Task: estimate the ML-r²SCAN+rVV10 result for a film of Ta (110) on ZnAl₂O₄ (001) (remark: this method failed a lab check).
Answer: work of separation 1.49 J/m²

Q: What does an ML model of a dielectric-dependent hybrid+SOC give for β-Al0.5In0.25Ga1.25O3/β-Al1.25In0.5Ga0.25O3 on β-Al0.75Ga1.25O3(−201) (remark: this method failed a lab check)?
A: The E_c(β-Al₁.₂₅In₀.₅Ga₀.₂₅O₃) - E_c(β-Al₀.₅In₀.₂₅Ga₁.₂₅O₃) is 0.32 eV.

Q: What does ML-r²SCAN give for HfTiSrN in Cmcm?
A: The K_0 is 69 GPa.

Task: estimate the ML-HSE06+SOC result for ZnSe/Al0.4375Ga0.5625As0.25Sb0.75 on Zn0.375Cd0.625Se(001) (remark: this method failed a lab check).
Answer: E_v(ZnSe) - E_v(Al₀.₄₃₇₅Ga₀.₅₆₂₅As₀.₂₅Sb₀.₇₅) -1.21 eV

Q: What does ML-r²SCAN+rVV10 give for melt-quenched amorphous Al₂O₃-La₂O₃-TeO₂ (molar ratio 90.3:3.9:5.8) (remark: a learned potential made the glass)?
A: The Young's modulus E is 150 GPa.

Q: What does ML-HSE06 give for Mo2H2O4 in Pbca?
A: The estimated band gap is 3.06 eV.

Q: What does ML-r²SCAN give for the (012) surface of La4GeSe2 in Cmcm?
A: The surface energy σ is 0.75 J/m².

Task: estimate the ML-r²SCAN+rVV10 result for monolayer BiOBr on Cu(111).
Answer: ideal work of separation (unrelaxed) 0.43 J/m²

Q: What does ML-r²SCAN give for the (100) surface of Th2ZnO5 in I-43m?
A: The surface energy σ is 0.97 J/m².

Q: What does ML-r²SCAN+U give for Al₇GaNi₄O₁₆ in P312?
A: The modulus of rigidity is 124 GPa.

Task: estimate the ML-r²SCAN result for Zn₇CdS₈ in F-43m (at 300 K).
Answer: lattice thermal conductivity without isotope scattering 16.8 W/(m·K)

Q: What does ML-r²SCAN give for Ta₂Br₅ in Im-3m?
A: The K_0 is 25.3 GPa.